These calculated values have been blurred a little, so none is exact

Compound & Symmetry & System & Method & Remark & Result \\
\hline
monoclinic HfO2 & - & Ca_Hf-F_i complex & approximate HSE06 & Ca_Hf–F_i(-1) can rearrange into a lower defect; the host may rearrange around Ca_Hf–F_i(-1); Ca_Hf–F_i can rearrange into a lower defect & transition level above valence band (-1/-3) 1.75 eV \\
zinc-blende GaAs & - & complex of substitutional C on the As site and the Si_Ga substitutional defect at nearest-neighbour separation & approximate HSE06 & - & binding energy evaluated at mid-gap 0.54 eV \\
alpha-Al2O3 & - & one Y atom in place of a host Al atom and a vacancy on the O sublattice on neighbouring sites & approximate HSE06 & a lower state of Y_Al–v_O(+3) may be missing & pair binding energy at total charge +3 0.58 eV \\
MoS2 & - & interstitial As atoms [+1], bulk 2H, unpaired electrons: 2 & approximate r2SCAN & r2SCAN's barrier changed by -0.21 eV from the smaller supercell to the larger, so it may not be converged in the cell's size; If the spin changes on the way, to 0 unpaired electrons, the barrier in r2SCAN could be as low as 0.26 eV; If the spin changes on the way, to 0 unpaired electrons, the barrier in HSE06 could be as low as 0.18 eV & energy barrier for diffusion (excluding formation) (within the (0 0 1) plane) 0.71 eV \\
monoclinic Ga2O3 & - & substitutional Sn on the Ga site next to the Mg-on-Ga substitution & approximate HSE06 & - & neutral binding energy 3.77 eV \\
4H-SiC & - & Ge_Si-S_C pair & approximate HSE06 & - & +2/+1 transition level relative to the CBM (downward) 0.3 eV \\
cubic Sc2O3 & - & N at an O site paired with Zr replacing a Sc atom & approximate HSE06 & - & binding energy (positive if they attract) (N_O(-1) + Zr_Sc(-1) → N_O–Zr_Sc(-2)) -0.09 eV \\
α-quartz SiO2 & - & Mg-on-Si substitution and one N atom in place of a host O atom side by side & approximate HSE06 & Mg_Si–N_O can rearrange into a lower defect & ε(+1/0) referenced to the valence band edge 1.99 eV \\
wurtzite AlN & P63mc & Ca_Al-Zn_Al pair & approximate HSE06 & - & binding energy (positive if they attract) (between neutral defects) 0.57 eV \\
HfZrO4 & Pc & nearest-neighbour configuration of the Al-on-Hf substitution and F on the O sublattice, an ordered alloy & approximate HSE06 & - & energy of the +1/0 transition above the valence band top 0.68 eV \\
monoclinic ZrO2 & P21/c & 1NN complex of interstitial H with an empty O lattice site & approximate HSE06 & - & binding energy with the Fermi level at the host's own trapped hole's level -0.33 eV \\
GeO2 & P3121 & As(i) in charge state -1, α-quartz & approximate r2SCAN & - & energy barrier for diffusion (excluding formation) (at least along [0 0 1]) 1.71 eV \\